Surrogate-model predictions for possibly hypothetical materials (not first-principles results)

Formula  Space group  Case  Theory  Remark  Result
orthorhombic HgTe2Zn  Pmma  substitutional Sb on the Te site  ML-r2SCAN+rVV10 with HSE06 band edges  further charges may be stable  (0/−1) level relative to the valence band maximum 0.06 eV
hexagonal Rh3SiSn2  P-62m  -  ML-r2SCAN meta-GGA  -  bulk elastic modulus 164 GPa
GePN3  Cc  -  ML-r2SCAN meta-GGA  without LO-TO splitting  highest optical phonon frequency at Γ 1225 1/cm
monoclinic S2TeY3  C2/m  -  ML-r2SCAN meta-GGA  -  bulk resistivity at room temperature 67 μΩ-cm
Al0.3125Ga0.6875P0.6875Sb0.3125/In0.125Al0.875As on InP(110)  -  -  ML-HSE06 + SOC  this method failed a lab check  conduction band lineup (In0.125Al0.875As measured from Al0.3125Ga0.6875P0.6875Sb0.3125) 0.22 eV
monoclinic Ca3F8Tl2  C2/m  -  ML-r2SCAN+rVV10  -  electron effective mass m* 0.86 m_e
Cmce FeSi2 (110)/P-3m1 La2O2S (0001) stack  -  -  ML-r2SCAN+rVV10 with HSE06 band edges  -  valence band lineup (FeSi2 measured from La2O2S) 2.35 eV
amorphous As24Si7S58Se11  -  -  an ML model of a learned potential  -  density (d) 2.73 g cm⁻³